Surrogate-model predictions

At the estimated r2SCAN+rVV10 level, the Zr (0001)/Sr-terminated SrMoO3 (001) interface (remark: this method has passed no lab check, and failed one on pairs that react) shows an interfacial cleavage energy of 1.9 J m-2.